Surrogate-model predictions

Sr on Si's site next to interstitial O in 4H-SiC in P63mc was studied in estimated HSE06, where its charge-conserving binding energy for Sr_Si(0) + O_i(0) → Sr_Si–O_i(0) equals 1.6 eV. Within surrogate HSE06, one C atom in place of a host As atom next to Se at a site normally held by As in c-BAs is found to have an energy gain upon C_As(-1) + Se_As(+1) → C_As–Se_As(0) of 0.57 eV. The nearest-neighbour configuration of the Si_O substitutional defect and Cu occupying one Zn site in zincite (ZnO) was studied in ML-estimated HSE06, where its binding energy (positive if they attract) (Cu_Zn(+1) + Si_O(+2) → Cu_Zn–Si_O(+3)) equals 1.6 eV. The first-neighbour pair formed by the H_i defect and the Ga-on-N substitution in wurtzite AlN was studied in estimated HSE06, where its binding energy for E_F pinned at the conduction band's bottom equals -0.53 eV. The first-neighbour pair formed by the Fe interstitial and interstitial Na in silicon was studied in estimated HSE06, where its binding energy (Fermi level at the conduction band's bottom) equals 0.15 eV. S on O's site next to interstitial O in sapphire (Al2O3) was studied in surrogate HSE06, where its binding energy of the neutral pair equals 0.92 eV. Within ML-HSE06, the Al_C-Mn_i pair in cubic diamond (C) is found to have a binding energy (positive if they attract) (Fermi level at the conduction band's bottom) of 0.77 eV. Within estimated HSE06, the first-neighbour pair formed by one Ni atom in an interstitial position and the Hf-on-Zr substitution in monoclinic ZrO2 is found to have a neutral binding energy of 0.06 eV.